Learned estimates of DFT results for known or invented materials

ML-r2SCAN+rVV10 gives lanthanum gallium phosphide (La3GaP4) [#217] a hole mass of 0.65 m_e.